# Output of a DFT surrogate for real and hypothetical materials (not calculations)

When Sr2YNi2ScO7 (C2, No. 5) is calculated with ML-r2SCAN+U, the predicted dE_g^dir/d ln V is 3.14 eV.
We ran ML-r²SCAN on LaLuRu2O7 (Imma) and found that its predicted dE_g^dir/d ln V is 0.74 eV.
When Cs3Yb(SO4)3 (Cc, No. 9) is calculated with ML-r²SCAN, the predicted dE_g^dir/d ln V is -0.52 eV.
When Ca2TiO3 (P6_3/mmc, No. 194) is calculated with ML-r²SCAN, the predicted dE_g^dir/d ln V is 0.12 eV.